Surrogate-model predictions

- CaF2 (Fm-3m), one Sn atom in place of a host Ca atom paired with one K atom in place of a host Ca atom at nearest-neighbour distance: estimated HSE06 (remark: shallow levels aren't counted) -2/-3 thermodynamic level (from VBM) 8.74 eV
- wurtzite AlN (P63mc), iron atom occupying an aluminum site paired with phosphorus substituting for nitrogen: ML-HSE06 (remark: shallow levels aren't counted) transition level above valence band (+1/0) 1.52 eV
- wurtzite GaN (P63mc), F on N's site next to Nb on Ga's site: ML-estimated HSE06 (remark: shallow levels aren't counted) (+2/+1) level measured from the valence band maximum 2.35 eV
- rutile (TiO2), Mn on Ti's site next to P on Ti's site: estimated HSE06 (remark: shallow levels aren't counted) transition level above valence band (+3/+2) 0.39 eV